ML-r²SCAN predicts that Ti2ZnBaN4 in #146 has a cohesion energy of 5.25 eV per atom.
ML-r²SCAN predicts that Ga16MoW15 in #5 has a cohesion energy of 5.30 eV per atom.
ML-r²SCAN predicts that Ni2SrP4 in #139 has a cohesion energy of 4.23 eV per atom.
ML-r²SCAN+rVV10 predicts that Cu5Rb3K2Cl10 in #166 has a cohesion energy of 3.33 eV per atom.
ML-r²SCAN+rVV10 gives AgSbO(SeO3)2 in Cmcm a cohesion energy of 3.77 eV per atom.
ML-r²SCAN predicts that Hf2ScTi3Ga3N3 in P-4m2 has a cohesion energy of 5.78 eV per atom.
ML-r²SCAN gives RhGe3P2 in P1 a cohesion energy of 4.27 eV per atom.
ML-r²SCAN predicts that Al2CaSr3Na2S8 in #156 has a cohesion energy of 4.41 eV per atom.